Neural-network predictions (not calculations)

We ran ML-r2SCAN+rVV10 with HSE06 band edges on a TaC(100) contact to single-layer SnS2 (remark: this method failed a lab check) and found that its electron barrier height is 0.14 eV.